Machine-learning estimates, not calculations

| Crystal | Method | Remark | Work of separation [J/m²] |
|---|---|---|---|
| Sr2Ge(001)/La2O2Te(102) | ML-r2SCAN+rVV10 | - | 0.73 |
| BaZrN2(001)/rhombohedral CuAlO2(01-12) | ML-r2SCAN+rVV10 | - | 0.85 |
| Dy(10-11)/Ni2Ge(100) | ML-r2SCAN+rVV10 | - | 3.26 |
| MgAl2O4(110)/BeTe(110) | ML-r2SCAN+rVV10 | - | 1.43 |
| Sr2NI(0001)/CaS(100) | ML-r2SCAN+rVV10 | - | 0.2 |
| Fe3Al(110)/Ba2ZrO4(001) | ML-r2SCAN+rVV10 | this method failed a lab check: work of separation | 0.98 |
| Pm-3n Nb3Ge(100) on R-3c LaAlO3(11-20) | ML-r2SCAN+rVV10 | this method failed a lab check: work of separation | 1.89 |
| Fm-3m Au(110) on Fm-3m CsH(110) | ML-r2SCAN+rVV10 | this method failed a lab check: work of separation | 1.2 |
| P42/mnm CrO2(100) on Imma BaAg2(112) | ML-r2SCAN+rVV10 | - | 2.13 |
| PtSn2(111)/MnPt(110) | ML-r2SCAN+rVV10 | - | 2.09 |
| LaPd3(110)/trigonal GeO2(10-11) | ML-r2SCAN+rVV10 | this method failed a lab check: work of separation | 2.41 |
| Ta(110) coating on O-terminated PdCoO2(0001) (delafossite type) | ML-r2SCAN+rVV10 | this method has passed no lab check, and failed one on pairs that react | 5.41 |
| NbAs(101)/HoRh(100) | ML-r2SCAN+rVV10 | - | 3.76 |
| Ta(110) coating on In2O3(01−12) (corundum structure) | ML-r2SCAN+rVV10 | this method failed a lab check: a work of adhesion's change between two substrates | 3.67 |
| R-3m Bi3Se4(0001) on I-42m Ag2ZnSnS4(001) | ML-r2SCAN+rVV10 | this method failed a lab check: work of separation | 0.35 |
| NiB(010)/ZrGe(001) | ML-r2SCAN+rVV10 | - | 2.21 |
| TiSb2(112)/Pd3Sn(111) | ML-r2SCAN+rVV10 | - | 2.23 |
| Pnnm PtGe2(110) on I-42m Cu2CdSnTe4(001) | ML-r2SCAN+rVV10 | this method failed a lab check: work of separation | 0.77 |
| monoclinic HfZrO4(001) [ferroelectric hafnia (100)]/RbI(100) | ML-r2SCAN+rVV10 | - | 0.47 |
| LaZn(100)/W2B(211) | ML-r2SCAN+rVV10 | - | 3.64 |
| HfGe2(021)/ThN(100) | ML-r2SCAN+rVV10 | - | 1.97 |
| BaNbO3(100)/AlInAs2(001) [zincblende (100)] | ML-r2SCAN+rVV10 | this method failed a lab check: work of separation | 1.4 |
| CuAl2(101)/NiB(111) | ML-r2SCAN+rVV10 | - | 2.8 |
| CuScS2(11-20)/SrZnO2(001) | ML-r2SCAN+rVV10 | - | 1.84 |
| ZrH2(112)/Pt(100) | ML-r2SCAN+rVV10 | - | 4.15 |
| Fm-3m Pt(111) on Fm-3m K2SiF6(111) | ML-r2SCAN+rVV10 | this method failed a lab check: work of separation | 0.37 |
| ThSiO4(110)/Zn2V2O7(111) | ML-r2SCAN+rVV10 | - | 1.09 |
| Pt3Si(110)/SrMg2Bi2(0001) | ML-r2SCAN+rVV10 | this method failed a lab check: work of separation | 1.89 |
| P2/c ScNbO4(110) on R-3m Ca2PI(10-14) | ML-r2SCAN+rVV10 | - | 0.8 |
| Ta(110)/CuBS2(101) | ML-r2SCAN+rVV10 | this method failed a lab check: work of separation | 3.04 |
| ScTaO4(110)/rhombohedral LaAlO3(10-14) | ML-r2SCAN+rVV10 | - | 2.23 |
| CrO2(100)/NbPd3(101) | ML-r2SCAN+rVV10 | - | 3.59 |